Output of a DFT surrogate for materials that may not exist.

## CaAu2InGe [P4/nmm]
ML-r2SCAN meta-GGA results
imaginary dielectric function ε_2 (interband only) at 0.75 eV: 29.8